1. sodium gallate (NaGaO2) in P41212, tetragonal: ML-DFT-r2SCAN conduction-band effective mass 0.39 mₑ
2. Cd3In4SnTe3Se7 in Pmn21, orthorhombic: ML-r²SCAN+rVV10 conduction-band effective mass 0.232 mₑ
3. P2Se2O in Pmn21, orthorhombic: ML-r²SCAN+rVV10 conduction-band effective mass 0.50 mₑ
4. AuAsSe4 in C2/c, monoclinic: ML-DFT-r2SCAN conduction-band effective mass 0.88 mₑ
5. Li2Mn2GeO5 in Cmc21, orthorhombic: ML-r²SCAN+rVV10, without spin-orbit coupling, over all directions conduction-band effective mass 0.47 mₑ
6. Ba2ScO3F in P4/nmm, tetragonal: ML-DFT-r2SCAN conduction-band effective mass 0.73 mₑ
7. LaHSe in P-6m2, hexagonal: ML-DFT-r2SCAN conduction-band effective mass 0.40 mₑ
8. Pd2RuCl8 in C2/m: ML-DFT-r2SCAN conduction-band effective mass 6.6 mₑ
9. Na2BiSbSe4 in P21/m, monoclinic: ML-DFT-r2SCAN conduction-band effective mass 0.257 mₑ
10. FrAcO2 in P63/mmc, hexagonal: ML-DFT-r2SCAN conduction-band effective mass 0.40 mₑ
11. BaBi2Co2O8 in R-3, rhombohedral: ML-r²SCAN+U conduction-band effective mass 1.15 mₑ
12. Si9H11BO2Se in P-1, triclinic: ML-r²SCAN+rVV10 conduction-band effective mass 1.77 mₑ
13. cubic perovskite cesium magnesium fluoride: ML-DFT-r2SCAN conduction-band effective mass 0.47 mₑ
14. Sr4AlTc4O11 in P-1, triclinic: ML-DFT-r2SCAN conduction-band effective mass 2.53 mₑ
15. Y7H2O7F5 in R3, rhombohedral: ML-DFT-r2SCAN conduction-band effective mass 2.75 mₑ
16. SnSi2O5 in P4/mnc: ML-r²SCAN+rVV10 conduction-band effective mass 0.96 mₑ
17. Nd3S2Br5 in Pnma, orthorhombic: ML-r²SCAN+rVV10 conduction-band effective mass 1.96 mₑ
18. Sc10Se19 in P42/n, tetragonal: ML-DFT-r2SCAN conduction-band effective mass 0.39 mₑ
19. CaMn4O5 in P-1, triclinic: ML-r²SCAN+U conduction-band effective mass 0.36 mₑ
20. Cs4Li3Ga3Se6S2 in P3m1: ML-r²SCAN+rVV10 conduction-band effective mass 0.33 mₑ
21. C14H12ClNO in Pc, monoclinic: ML-r²SCAN+rVV10 conduction-band effective mass 5.8 mₑ
22. La3MoO6 in Cm, monoclinic: ML-DFT-r2SCAN conduction-band effective mass 1.85 mₑ
23. Zr2Pt2GaSb in I-42d, tetragonal: ML-DFT-r2SCAN conduction-band effective mass 0.97 mₑ
24. Ba2LaInSe5 in Cmc21: ML-r²SCAN+rVV10 conduction-band effective mass 0.28 mₑ
25. C6H4F2O10Zn in C2/c: ML-r²SCAN+rVV10 conduction-band effective mass 6.7 mₑ
26. C5H10N7NaO2 in P-1, triclinic: ML-r²SCAN+rVV10 conduction-band effective mass 8.5 mₑ
27. C8H9N5O2Pt in P-1: ML-r²SCAN+rVV10 conduction-band effective mass 4.4 mₑ
28. PbTiSnO6 in P-1, triclinic: ML-r²SCAN+rVV10 conduction-band effective mass 0.48 mₑ
29. cerium(III) oxyfluoride (CeOF) in P4/nmm, tetragonal: ML-r²SCAN+rVV10 conduction-band effective mass 8.0 mₑ
30. Sr2YCu2GdO7 in Ima2, orthorhombic: ML-r²SCAN+U conduction-band effective mass 0.98 mₑ
31. Cs3TlHg2Br8 in Pnma, orthorhombic: ML-r²SCAN+rVV10 conduction-band effective mass 0.75 mₑ
32. cobalt(III) fluoride (CoF3) in Fd-3m, cubic: ML-r²SCAN+U conduction-band effective mass 15.7 mₑ